This document contains no calculations or measurements, only machine-learned estimates of what each named method would give. Some random noise has been added.

In the ML-predicted HSE06 description of As on a host lattice site and substitutional Br on neighbouring sites in Ge, the pair stabilization energy (energy saved by combining two neutral defects into a neutral complex) is about 1.5 eV.
The entry for a defect pair in LaAlO3 with Br substituting for O next to an empty La lattice site records the ML-predicted HSE06 pair binding strength (energy by which the neutral pair lies below its separate neutral constituents) as about 6.2 eV.
The predicted film-substrate work of separation (including relaxation, with the impurity remaining on the surface where it is more stable) for a film of Mo(110) on AlPO4(10-12) (berlinite structure) with H impurities at 1.0e15 cm⁻² at the interface (remark: this method failed a lab check: a work of adhesion's change between two substrates), using ML-predicted r2SCAN+rVV10, is about 0.95 J/m2.
Checked the ML-predicted r2SCAN segregation energy (dopant energy at the best interface site minus that inside the semiconductor) for the V/Ge(001) heterointerface hosting a single Ti interstitial (remark: an idealized interface) and got -3.16 eV.
Within the ML-predicted HSE06 approximation, the defect-pair binding energy for Ge at a site normally held by In next to vanadium at an interstitial site in In2O3 (remark: all defects neutral) takes the value about 0.7 eV.
Note that the ML-predicted r2SCAN interfacial work of separation (both surfaces relaxed, impurity retained by the one that binds it more strongly) for the CuAu(101)/Cu2O(111) (cuprite structure) stack with H at an areal density of 7.5 nm^-2 between the layers (remark: not checked against measurements) is 0.8 J/m².
For substitutional As on the Ge site at the interface that Ge(111) forms with Pd2Si (Fe2P type) (remark: an idealized interface), the solute segregation energy (energy with the dopant at its preferred interface site less that with it in the semiconductor) expected from ML-predicted r2SCAN is -1.15 eV.
